## amorphous Zr71Nb23Te4Ge2 oxide
ML-r²SCAN+rVV10 results
remark: a learned potential made the glass
formation energy relative to the pure elements: -3.3 eV atom⁻¹